Machine-learning estimates, not calculations

{"compound": "zinc blende SiGe", "system": "S(Si)–B(Ge), alloy with ordered site occupancy", "method": "surrogate HSE06", "binding energy (positive if they attract) (between neutral defects) [eV]": 1.16}
{"compound": "m-ZrO2", "system": "Te(O)–Mn(Zr)", "method": "ML-predicted HSE06", "remark": "shallow levels aren't counted", "transition level above valence band (-2/-3) [eV]": 5.08}
{"compound": "fluorite-type NiSi2", "system": "Ni-vacancy-assisted migration of Ni-site B", "method": "ML-estimated r2SCAN", "migration barrier [eV]": 2.74}
{"compound": "bixbyite In2O3", "system": "Li(i)–Mo(In)", "method": "estimated HSE06", "remark": "shallow levels aren't counted", "transition level above valence band (+4/+3) [eV]": 1.29}